Machine-learning estimates, not calculations

Task: estimate the ML-r²SCAN+rVV10 result for a film of P6/mmm ThNi2(0001) on Pm-3m HfIr3(111).
Answer: ideal work of separation 4.52 J/m^2